# Neural-network predictions for materials that may not exist

At the ML-DFT-r2SCAN level, the Al_Au + Au_Al antisite pair in AuAl in P2$_1$/m, no. 11 (charge: 0) shows a ΔE for site exchange of a nearby atom pair of 1.37 eV.

According to ML-DFT-r2SCAN, La$_3$ZnSn$_3$Te$_9$Pd$_2$ in P$\bar{3}$m1, no. 164 has a bulk elastic modulus of 45.5 GPa.

According to ML-DFT-r2SCAN, Ti$_4$GaInC$_2$ in P$\bar{6}$m2, no. 187 has an enthalpy of formation of -0.81 eV/atom.

At the ML-r2SCAN+rVV10 level, the Cd(0001)/LiCl(110) interface (remark: this method failed a lab check) shows a work of separation of 0.32 J m-2.

According to ML-DFT-r2SCAN, Fr$_7$Hf$_7$PSe$_{22}$ in R$\bar{3}$, no. 148 has a bulk elastic modulus of 21.8 GPa.

According to ML-DFT-r2SCAN, the (112) surface of Sr3Mg2CdI12 in I41/a has a surface energy per unit area of 0.14 J m-2.

According to ML-HSE06 with spin–orbit coupling, In0.125Al0.875As/In0.125Al0.1875Ga0.6875Sb on GaSb(001) (remark: this method failed a lab check) has a valence-band edge of In$_{0.125}$Al$_{0.875}$As above that of In$_{0.125}$Al$_{0.1875}$Ga$_{0.6875}$Sb of -0.76 eV.

According to ML-DFT-r2SCAN, Na$_2$CoLiH$_6$ in P$\bar{3}$m1, no. 164 has a m$_e$* of 0.83 m_0.

According to ML-r2SCAN+rVV10, Pnma SrZnO2(001) on Fm-3m Cu(111) (remark: this method failed a lab check) has a work of separation of 1.56 J m-2.

According to ML-r2SCAN+rVV10, AcYAl$_2$O$_6$ in R3, no. 146 has an enthalpy of formation of -3.64 eV/atom.

According to ML-HSE06 with spin–orbit coupling, the SiGe (15.625% Ge)/Ge heterojunction, pseudomorphic on Si$_{0.75}$Ge$_{0.25}$(001) (remark: this method failed a lab check) has a valence-band edge of Si$_{0.84375}$Ge$_{0.15625}$ above that of Ge of -0.85 eV.

At the ML-r2SCAN+rVV10 level, the (10$\bar{1}$) surface plane of HfNb$_2$O$_7$ in P$\bar{1}$, no. 2 shows an ionization energy of 7.17 eV.

At the ML-r2SCAN with HSE06's shift level, amorphous Si58K35B7 oxide (remark: a learned potential made the glass; this method failed a lab check) shows an estimated E$_{Tauc}$ of 6.05 eV.

At the ML-r2SCAN+rVV10 with HSE06 band edges level, a S vacancy defect in Bi$_4$Ga$_2$S$_9$ in P$\bar{3}$c1, no. 165 (under the most favorable growth conditions for the defect) (remark: further charges may be stable) shows an E$_{form}$ (E$_F$ at midgap) of 0.27 eV.

At the ML-DFT-r2SCAN level, melt-quenched amorphous Si$_{0.39}$Sr$_{0.33}$Ta$_{0.28}$O$_{1.36}$N$_{0.3}$ (remark: a learned potential made the glass) shows a ΔE$_{form}$ of -2.72 eV/atom.

According to ML-r2SCAN+rVV10, the ZrC(100)–monolayer PbI$_2$ interface has an unrelaxed W$_{sep}$ of 0.30 J m-2.

According to ML-DFT-HSE06, Y$_3$Tm$_6$Te$_2$S$_8$ in I4/mmm, no. 139 (remark: 4f levels left out) has an estimated bandgap of 0.00 eV.

According to ML-DFT-HSE06, K$_2$TaTcO$_5$F in Cmmm, no. 65 has an estimated bandgap of 2.21 eV.

At the ML-DFT-r2SCAN level, Sr(BrO$_3$)$_2$·H$_2$O in C2/c, no. 15 shows an ε(0) of 6.8.

According to ML-DFT-r2SCAN, the (133) surface of VW4Nb4 in Fmmm has an electron work function of 4.63 eV.

According to ML-r2SCAN+rVV10, the (150) surface plane of LiIn$_3$S$_4$ in Cmmm, no. 65 has a surface energy per unit area of 0.43 J m-2.

According to ML-r2SCAN+rVV10 with HSE06 band edges, Te on the Hg site in ordered Hg$_{0.25}$Cd$_{0.75}$Te in Pmn2$_1$, no. 31 (remark: further charges may be stable) has a trap level E$_t$ − E$_v$ (+1/0) of 0.27 eV.

At the ML-r2SCAN+rVV10 level, Pt(111) on LiCl(110) (rock salt structure) (remark: this method failed a lab check) shows a work of separation of 0.66 J m-2.

At the ML-DFT-r2SCAN level, the (110) surface plane of CaGa$_2$GeN$_4$ in I$\bar{4}$2m, no. 121 shows an ionization energy of 4.68 eV.